{"compound": "Ba3MnNpS6", "space_group": "R-3c", "method": "ML-r2SCAN+rVV10", "effective hole mass [mₑ]": 4}
{"compound": "Ga(010) on LiAlO2(100) (γ-LiAlO2 structure)", "method": "ML-r2SCAN+rVV10 with HSE06 band edges", "Schottky barrier to the conduction band [eV]": 2.9}
{"compound": "RbNa2Au3Sb2", "space_group": "R-3m", "method": "ML-HSE06 hybrid DFT", "predicted band gap [eV]": 0.6}
{"compound": "C49-TiSi2/diamond (001) interface", "method": "ML-r2SCAN meta-GGA", "interfacial energy [J m⁻²]": 3.4}
{"compound": "Y2PdRh", "space_group": "Amm2", "method": "ML-r2SCAN meta-GGA", "K0 [GPa]": 97}
{"compound": "Na in Ru at 600 K", "method": "ML-r2SCAN meta-GGA", "GB segregation free energy [eV]": -0.9}
{"compound": "Y5HfMg6Ir3", "space_group": "P2/m", "method": "ML-r2SCAN meta-GGA", "ωp [eV]": 3.0}
{"compound": "amorphous Al0.9Lu0.1O1.5/GaAs", "method": "ML-r2SCAN with hybrid band edges", "remark": "a learned potential made the glass; this method failed a lab check", "Ec(Al0.9Lu0.1O1.5) - Ec(GaAs) [eV]": 2.2}
{"compound": "amorphous La0.7Zn0.3O1.16N0.13 on InSb", "method": "ML-r2SCAN with hybrid band edges", "remark": "a learned potential made the glass; this method failed a lab check", "Ec(La0.7Zn0.3O1.16N0.13) - Ec(InSb) [eV]": 2.6}
{"compound": "AlSb/In0.125Al0.375Ga0.5As0.8125Sb0.1875 interface (substrate: GaSb(001))", "method": "ML-HSE06 with spin–orbit coupling", "remark": "this method failed a lab check", "Ec(In0.125Al0.375Ga0.5As0.8125Sb0.1875) - Ec(AlSb) [eV]": -0.8}
{"compound": "ScAg8In", "space_group": "P4/m", "method": "ML-r2SCAN meta-GGA", "ρ(300 K) [μΩ cm]": 12}
{"compound": "Na (110) in contact with RuB2 (210)", "method": "ML-r2SCAN+rVV10", "remark": "this method failed a lab check", "interfacial cleavage energy [J m⁻²]": 1.7}
{"compound": "PdAu7Bi6Ag10", "space_group": "R-3", "system": "(12-32) surface", "method": "an ML model of the study of adsorption in HSE06 (starting from r2SCAN's structures)", "sulfur adsorption energy calculated with the HSE06 hybrid functional [eV]": -0.4}
{"compound": "Y2CaSi2", "space_group": "P4/mbm", "method": "ML-HSE06 hybrid DFT", "predicted band gap [eV]": 0.0}
{"compound": "amorphous Si0.195B0.28N0.524:H (18 at.% H, 1.950 g/cc)", "method": "ML-r2SCAN+rVV10", "remark": "a learned potential made the glass", "Young modulus [GPa]": 97}
{"compound": "YZnSn", "space_group": "P63/mmc", "method": "ML-DFT (PBEsol)", "G-modulus [GPa]": 50}